Surrogate-model predictions

Calculations on indium in place of one gallium atom paired with lanthanum at a gallium site in β-Ga2O3 (C2/m) with ML-HSE06 yield a binding energy with pair and constituents neutral of -0.01 eV.
With ML-predicted HSE06, we obtain for a vacancy on the Al sublattice with Ag occupying one Al site as its nearest neighbour in sapphire (Al2O3) a reaction energy gain for Ag_Al(0) + v_Al(+1) → Ag_Al–v_Al(+1) of 1.19 eV.